Rough figures, taken from calculations and perturbed at random.

For reference, the approximate r2SCAN work of adhesion Wad for rigid separation for crystalline Pd3V on amorphous ZrO2 (remark: a learned potential made the glass) is about 2.63 J m⁻².
For reference, the approximate HSE06 (+1/−1) thermodynamic transition level below the conduction band edge for Hf on La's site in hexagonal La2O3 (P-3m1) is about -0.01 eV.
Property: complex binding energy (neutral pair from neutral constituents, energy cost of separating the pair); system: Re on W's site next to a vacancy of S in 2H-WS2 (P63/mmc) (remark: the donor level of Re_W is probably too deep); approximate HSE06 value: about 1.0 eV.
With the approximate r2SCAN functional, the complex binding energy (La_{Hf}^{-1} + H_{i}^{-1} → (La_{Hf}–H_{i})^{-2}, energy cost of separating the pair) for La on Hf's site next to interstitial H in HfO2 (Pca21) works out to about 0.34 eV.
Our approximate r2SCAN estimate of the interfacial segregation energy relative to bulk Si0.5Ge0.5 for an interstitial chlorine impurity at the film-substrate interface of Si0.5Ge0.5 on Si(001) (1.69×10¹⁴/cm²) (remark: the alloy is an ordered stand-in) is 0.03 eV.
If you need the complex binding energy (Fermi level at the valence band maximum, energy cost of separating the pair) for Sb on Ge's site next to interstitial H in rutile GeO2 (P42/mnm), approximate HSE06 gives -0.59 eV.
Here the conduction band offset of In0.375Al0.625As with respect to In0.3125Ga0.6875As for In0.3125Ga0.6875As/In0.375Al0.625As on InP(001) is given by approximate HSE06 + spin-orbit coupling as about 0.54 eV.
